Task: estimate the ML-DFT (r2SCAN) result for SrPtAgIn (R3m, rhombohedral).
Answer: formation energy with spin-orbit coupling -0.58 eV/atom